{"formula": "AlTeBr homobilayer", "xc": "ML-r2SCAN+rVV10", "remark": "this method failed a lab check", "reversible work of separation per unit interface area [J m⁻²]": 0.187}
{"formula": "largely disordered Ba3Al on amorphous HfSiO4 with 2 O/nm² between them", "xc": "ML-r2SCAN meta-GGA", "remark": "a learned potential made the glass", "W_sep (unrelaxed) [J m⁻²]": 2.61}
{"formula": "GeW2O7", "sg": "P21", "xc": "ML-G0W0 with spin-orbit coupling", "predicted bandgap [eV]": 1.68}
{"formula": "Mn₉Zn₃SnRh₃ intermetallic", "sg": "Cmmm", "case": "(310) surface plane", "xc": "ML-r2SCAN meta-GGA", "surface energy σ [J m⁻²]": 1.57}
{"formula": "Ta4BeAl", "sg": "P4/mcc", "case": "(100) surface", "xc": "ML-r2SCAN meta-GGA", "work function φ [eV]": 4.35}
{"formula": "Al₀.₅₂Si₀.₂₉Mg₀.₁₅Ti₀.₀₄O₁.₅₉ glass", "xc": "an ML model of a learned potential", "density [g/cm3]": 2.68}
{"formula": "monolayer phosphorene on VTe2", "xc": "ML-r2SCAN+rVV10 with HSE06 band edges", "remark": "this method failed a lab check", "Schottky barrier Φ_n [eV]": 0.96}
{"formula": "NaNbO3/KTaO3 on NdScO3(001)", "xc": "an ML model of a dielectric-dependent hybrid + spin-orbit coupling", "remark": "this method failed a lab check", "conduction band step from NaNbO₃ to KTaO₃ [eV]": 0.40}